Estimates from a network trained on simulations for possibly hypothetical materials

crystal; space group; functional; birefringence at a wavelength of 589 nm
MoO2F2; R32, #155; ML-r2SCAN shifted to the HSE06 gap; 0.218
SmDy3Sc4Ga8O24; R-3, #148; ML-r2SCAN shifted to the HSE06 gap; 0.027
N16H14; P2_1, #4; ML-r2SCAN+rVV10 shifted to the HSE06 gap; 0.250
C17H12FPO2; P-1, #2; ML-r2SCAN+rVV10 shifted to the HSE06 gap; 0.32